1. film of LaNi$_{3}$ on H-terminated diamond(001): ML-r2SCAN interface energy 1.04 J/m²